Formula	Method	Result
SiC2N4(110)/OsP2(101) heterojunction	ML-r²SCAN+rVV10 with HSE06 band edges	CBO (SiC2N4 relative to OsP2) 2.43 eV
R-3c IrF3(10-14) on Fd-3m Ag2MoO4(110)	ML-r²SCAN+rVV10 with HSE06 band edges	CBO (IrF3 relative to Ag2MoO4) 0.40 eV
BaF2(111)/AgCl(100) heterojunction	ML-r²SCAN+rVV10 with HSE06 band edges	CBO (BaF2 relative to AgCl) 3.26 eV
Fddd Ag2SO4(001) on Pnma Ca2GeO4(100)	ML-r²SCAN+rVV10 with HSE06 band edges	CBO (Ag2SO4 relative to Ca2GeO4) -1.37 eV
ZnO(10-10)/SnF4(001) heterojunction	ML-r²SCAN+rVV10 with HSE06 band edges	CBO (ZnO relative to SnF4) 1.12 eV
WO3(001)/rhombohedral GeTe(11-20) heterojunction	ML-r²SCAN+rVV10 with HSE06 band edges	CBO (WO3 relative to GeTe) -1.64 eV
orthorhombic SrZrO3(010)/V2Se9(110) heterojunction	ML-r²SCAN+rVV10 with HSE06 band edges	CBO (SrZrO3 relative to V2Se9) 1.82 eV
Ba3As2O8(01-12)/tetragonal BaTiO3(210) heterojunction	ML-r²SCAN+rVV10 with HSE06 band edges	CBO (Ba3As2O8 relative to BaTiO3) 1.95 eV